Estimates, from a fitted model

For each compound: ML-estimated T_m [K]; ML-estimated modulus of elasticity [GPa]; ML-estimated formation enthalpy [eV per atom]
K12Zn4SiP8: 995 29 -0.56
Cs2TeO4: 1038 27 -1.7
CrCl5: 333 13 -0.78
AlCl2 (Pnna): 457 15 -1.5
HfSr2 (Fd-3m): 1143 27 0.11
SmRhS3: 1629 130 -1.4
Mn2V4Cu7O24: 1074 77 -1.5
LaPb: 1650 66 -0.74